ML estimates for possibly hypothetical materials (not first-principles results).

Compound  Space group  Case  Functional  Remark  Result
amorphous Al$_7$Sb$_{16}$Se$_{77}$  -  -  an ML model of a learned potential  -  mass density (ρ) 4.6 g/cm³
amorphous Zr61W20Ge19 oxide  -  -  ML-r2SCAN with HSE06's shift  a learned potential made the glass; this method failed a lab check  predicted Tauc gap 4.4 eV
rhombohedral SrCN$_2$(01$\bar{1}$2) deposited on cubic Si(100)  -  -  ML-r2SCAN+rVV10 with HSE06 band edges  -  valence band offset of SrCN$_2$ with respect to Si -2.6 eV
GaSb$_{0.4375}$As$_{0.5625}$/Ga$_{0.0625}$Al$_{0.9375}$As heterojunction, (001) orientation, at the in-plane lattice constant of InP  -  -  ML-HSE06+SOC  this method failed a lab check  valence band offset of GaAs$_{0.5625}$Sb$_{0.4375}$ with respect to Al$_{0.9375}$Ga$_{0.0625}$As 0.8 eV
tetragonal Ca$_7$Ti$_8$NiO$_{24}$  P4mm  V$_{\mathrm{Ca}}^{0}$, Ca-rich  ML-DFT (r2SCAN)  -  defect formation enthalpy ΔH$_f$ 8.3 eV
Sr2IrIn6  P-3m1  -  ML-DFT (r2SCAN)  -  modulus of elasticity in shear 21 GPa
amorphous Ge19Se56S6Si19  -  -  ML-DFT (r2SCAN)  a learned potential made the glass  static dielectric constant ε$_0$ 8
amorphous C$_{73}$H$_{27}$ (density 1.646 g/cm³)  -  -  ML-r2SCAN+rVV10  a learned potential made the glass  formation energy per atom (E$_{form}$) 0.3 eV/atom